Estimates from a network trained on simulations for known or invented materials (not first-principles results):

We ran ML-r2SCAN+rVV10 on MgCrBe2As4 (space group I-4, #82) and found that its electron mass (in the ab plane) is 0.84 m_e.

When anti-Ruddlesden-Popper Ca4P2O is calculated with ML-r²SCAN, the electron mass (in the ab plane) is 0.272 m_e.

When SrMoIrO6 (space group P-31c, #163) is calculated with ML-r2SCAN+U, the electron mass (in the ab plane) is 3.5 m_e.

When HgGeTeO6 (space group P-31c, #163) is calculated with ML-r²SCAN, the electron mass (in the ab plane) is 0.238 m_e.